Surrogate-model predictions

[ML-estimated r2SCAN+rVV10] WSi₂(001) on Ni₃Ge(100): interface separation energy = 5.67 J/m2
[ML-estimated r2SCAN+rVV10] P-3m1 NiTe2(0001) on Fm-3m LiBr(100) (remark: this method failed a lab check: work of separation): interface separation energy = 0.22 J/m2
[ML-estimated r2SCAN+rVV10] InGaO₃(0001) on SiS₂(100): interface separation energy = 0.16 J/m2
[ML-estimated r2SCAN+rVV10] hexagonal MoTe₂(0001) on Ba₂NF(011̄2): interface separation energy = 0.37 J/m2
[ML-estimated r2SCAN+rVV10] P-3m1 MgBr2(0001) on P-3m1 Ag2BaS2(0001): interface separation energy = 0.34 J/m2
[ML-estimated r2SCAN+rVV10] Bi(0001) on Y-ended YB2(0001) (aluminium diboride structure) (remark: this method has passed no lab check, and failed one on pairs that react): work of interfacial separation per unit area = 1.24 J/m2
[ML-estimated r2SCAN+rVV10] TaC(100) on Rb₂TeCl₆(100) (remark: this method failed a lab check: work of separation): interface separation energy = 0.39 J/m2
[ML-estimated r2SCAN+rVV10] TaSi₂(0001) on Er(101̄1): interface separation energy = 3.35 J/m2
[ML-estimated r2SCAN+rVV10] Im-3m Ir3Ge7(110) on P6222 CrSi2(10-10) (remark: this method failed a lab check: work of separation): interface separation energy = 3.22 J/m2
[ML-estimated r2SCAN+rVV10] PtSn(101̄0) on TaC(100): interface separation energy = 1.26 J/m2
[ML-estimated r2SCAN+rVV10] ZrSe₃(001) on MgF₂(110): interface separation energy = 0.22 J/m2
[ML-estimated r2SCAN+rVV10] SrTl(110) on hexagonal GaN(112̄0) (remark: this method failed a lab check: work of separation): interface separation energy = 1.3 J/m2
[ML-estimated r2SCAN+rVV10] Na(110) on TaN-ended Ta2N(10−11) (ε-Fe2N structure) (remark: this method has passed no lab check, and failed one on pairs that react): work of interfacial separation per unit area = 1.17 J/m2
[ML-estimated r2SCAN+rVV10] Cmcm NiB(111) on Cmcm CaPtO3(010) (remark: this method failed a lab check: work of separation): interface separation energy = 1.14 J/m2
[ML-estimated r2SCAN+rVV10] Sm₂O₂S(011̄1) on BiFeO₃(112̄0): interface separation energy = 1.44 J/m2
[ML-estimated r2SCAN+rVV10] Ni₃Ge(100) on NaHF₂(011̄2) (remark: this method failed a lab check: work of separation): interface separation energy = 0.56 J/m2
[ML-estimated r2SCAN+rVV10] Ti(0001)–MgTiO₃(101̄4) interface (remark: this method failed a lab check: a work of adhesion's change between two substrates): work of interfacial separation per unit area = 2.43 J/m2
[ML-estimated r2SCAN+rVV10] I4/mmm TiAl3(001) on P63/mmc Nb2AlC(0001): interface separation energy = 4.74 J/m2
[ML-estimated r2SCAN+rVV10] Cd(0001) on Ni₃C(101̄4): interface separation energy = 2.88 J/m2
[ML-estimated r2SCAN+rVV10] Al(111) on PrMg(111): interface separation energy = 2.23 J/m2
[ML-estimated r2SCAN+rVV10] CoPt(001) on Ti₆O(0001): interface separation energy = 6 J/m2
[ML-estimated r2SCAN+rVV10] trigonal GeO₂(011̄1) on PbSe(110): interface separation energy = 1.14 J/m2
[ML-estimated r2SCAN+rVV10] Pm-3m YAg(100) on R-3m RbTbS2(10-14) (remark: this method failed a lab check: work of separation): interface separation energy = 1.45 J/m2
[ML-estimated r2SCAN+rVV10] GaF₃(011̄2) on AgYTe₂(001): interface separation energy = 1.12 J/m2
[ML-estimated r2SCAN+rVV10] Im-3m V(111) on P21/c TaON(100) (remark: this method failed a lab check: work of separation): interface separation energy = 3.03 J/m2
[ML-estimated r2SCAN+rVV10] Pm-3m SrZrO3(100) on P-3m1 Ba5Nb4O15(0001): interface separation energy = 0.93 J/m2
[ML-estimated r2SCAN+rVV10] Ca(001) on WSi2(110) (molybdenum disilicide structure) (remark: this method has passed no lab check, and failed one on pairs that react): work of interfacial separation per unit area = 2.13 J/m2
[ML-estimated r2SCAN+rVV10] Co₂AlSi₂(011̄1) on LaMg(111): interface separation energy = 2.35 J/m2
[ML-estimated r2SCAN+rVV10] Ni(100) on Ba₂ZnSb₂(010) (remark: this method failed a lab check: work of separation): interface separation energy = 1.79 J/m2
[ML-estimated r2SCAN+rVV10] Im-3m V(100) on P6/mmm YSi2(10-11): interface separation energy = 3.4 J/m2
[ML-estimated r2SCAN+rVV10] CoAl(110) on Zn₃P₂(100) (remark: this method failed a lab check: work of separation): interface separation energy = 2.42 J/m2
[ML-estimated r2SCAN+rVV10] SrCeN₂(101̄4) on BaTiF₆(101̄0): interface separation energy = 0.83 J/m2